Predictions of a model fitted to DFT for real and hypothetical materials (not simulated directly)

| Formula | Theory | Remark | Result |
|---|---|---|---|
| In0.0625Al0.3125Ga0.625P/Al0.125Ga0.875As on GaAs(001) | ML-HSE06 + SOC | this method failed a lab check | conduction band step from In₀.₀₆₂₅Al₀.₃₁₂₅Ga₀.₆₂₅P to Al₀.₁₂₅Ga₀.₈₇₅As 0.07 eV |
| junction between GaSb₀.₅As₀.₅ and In₀.₆₂₅Al₀.₃₇₅As₀.₂₅P₀.₇₅, strained to InP (001) | ML-HSE06 + SOC | this method failed a lab check | conduction band step from GaAs₀.₅Sb₀.₅ to In₀.₆₂₅Al₀.₃₇₅As₀.₂₅P₀.₇₅ 0.20 eV |
| junction between Al₀.₃₁₂₅In₀.₆₈₇₅P and Mg₀.₄₃₇₅Zn₀.₅₆₂₅Se, strained to InP (001) | ML-HSE06 + SOC | this method failed a lab check | conduction band step from In₀.₆₈₇₅Al₀.₃₁₂₅P to Zn₀.₅₆₂₅Mg₀.₄₃₇₅Se 0.04 eV |
| junction between Ga₀.₈₁₂₅In₀.₁₈₇₅Sb and In₀.₁₈₇₅Al₀.₈₁₂₅As₀.₂₅Sb₀.₇₅, strained to InP₀.₇₅Sb₀.₂₅ (001) | ML-HSE06 + SOC | this method failed a lab check | conduction band step from In₀.₁₈₇₅Ga₀.₈₁₂₅Sb to In₀.₁₈₇₅Al₀.₈₁₂₅As₀.₂₅Sb₀.₇₅ 0.43 eV |
| In0.5625Ga0.4375P/In0.6875Ga0.3125As on GaAs(001) | ML-HSE06 + SOC | this method failed a lab check | conduction band step from In₀.₅₆₂₅Ga₀.₄₃₇₅P to In₀.₆₈₇₅Ga₀.₃₁₂₅As -0.63 eV |
| junction between Al₀.₈₁₂₅In₀.₁₈₇₅As and Ge, strained to In₀.₆₈₇₅Ga₀.₃₁₂₅P (001) | ML-HSE06 + SOC | this method failed a lab check | conduction band step from In₀.₁₈₇₅Al₀.₈₁₂₅As to Ge -0.35 eV |
| In0.3125Al0.3125Ga0.375N/AlN on GaN(0001) | ML-HSE06 + SOC | this method failed a lab check | conduction band step from In₀.₃₁₂₅Al₀.₃₁₂₅Ga₀.₃₇₅N to AlN 1.72 eV |
| In0.75Al0.25P/GaSb on InP(001) | ML-HSE06 + SOC | this method failed a lab check | conduction band step from In₀.₇₅Al₀.₂₅P to GaSb 0.24 eV |